Estimates, from a fitted model

# ML-estimated incompressibility [GPa]; ML-estimated Debye temperature [K]; ML-estimated thermal conductivity k [W/m·K]
Sr2HfCdAu2O8 = 111 320 1.36
Cs3Ge2PO8 = 36.7 250 1.32
P4N6O = 135 680 15.2
Ba2Hf3Eu2O11 = 141 400 3.41
NaCdF3 (No. 221) = 58 320 2.65
NaBi(SO4)2 (No. 11) = 45.8 330 1.45
PtFe2 = 165 290 39.6
Ni5As4 (No. 87) = 131 340 13.3
Zr0.94Nb0.06C0.87 = 216 670 27.7
KGaTe2 = 19.9 160 1.27
BaMn2N2O8 = 50 310 1.79
MnAu3 = 135 190 46.4
Ca8O = 23.6 250 45.8
Mg0.53Fe1.47SiO4 = 137 570 2.84
V0.59Ru0.41 (P63/mmc) = 243 440 17.2
Mn2C = 177 530 13.8
Nb2SiS = 170 410 16.9
RbNaO (No. 62) = 34.7 260 1.51
FeSb2N3 = 77 330 8.4
BaSmO3 = 106 340 2.53
FeCoPt = 204 320 57
LiGdSi2 = 71 380 9.5
RbBaF3 = 38.0 240 1.89
La2Ir2O7 = 179 390 3.16